Output of a DFT surrogate for possibly hypothetical materials (not first-principles results).

compound  symmetry  functional  predicted band gap [eV]
monoclinic Ga4MgSe9Zn2  C2/m  ML-r2SCAN+rVV10  1.0